Throughout this document, values are a machine-learned model's estimates of what the named functional would produce, not calculations or measurements. Some random noise has been added.

For the pair binding strength (energy by which the neutral pair lies below its separate neutral constituents) of the Au interstitial immediately neighbouring the S_Si substitutional defect in SiGe (F-43m), estimated HSE06 yields 1.4 eV.
The entry for Sb on the Ge sublattice immediately neighbouring a single Zr atom replacing Ge in SiGe (remark: all defects neutral) records the estimated HSE06 binding energy as 0.71 eV.
In the case of the Pt3Ga/Si(001) heterointerface hosting a substitutional Ge atom (remark: an idealized interface), the solute segregation energy (energy with the dopant at its preferred interface site less that with it in the semiconductor) from estimated r2SCAN is about 0.1 eV.
In this work, the neutral complex binding energy for the Ni interstitial and the Ni interstitial on neighbouring sites in germanium at the estimated HSE06 level is about 0.54 eV.
We consider SiGe, ordered as zinc blende (the real alloy is random) with the Li_i defect sitting right next to Fe occupying one Si site, for which the estimated HSE06 neutral-state binding energy is 1.45 eV.
The estimated HSE06 binding energy of the added interstitial for an extra Ni atom between lattice sites trapped by a single In2V defect in Si (Fd-3m) (remark: all defects neutral) is 2.2 eV.
Evaluating the neutral binding energy (referenced to the two isolated neutral defects, positive if pairing is favoured) for In occupying one Zn site next to the Cu interstitial in ZnTe (F-43m) with estimated HSE06 gives 0.6 eV.
Method: estimated r2SCAN; property: segregation energy per dopant atom; structure: N substituting for Si in the interfacial region of V/SiGe(001) (remark: an idealized interface); value: -3.8 eV.
We report the estimated r2SCAN energy of segregation (dopant at the optimal interface site minus dopant in the semiconductor) for the P_Ge substitutional defect at the interface of Ga on Ge(001) (remark: an idealized interface) as -1.64 eV.
Here the film-substrate work of separation (including relaxation, with the impurity remaining on the surface where it is more stable) for Ni(001) on RuO2(100) (rutile structure) with C at 9.0 atoms per nm² where the two meet (remark: this method has passed no lab check, and failed one on pairs that react) is given by estimated r2SCAN+rVV10 as 1.66 J/m2.
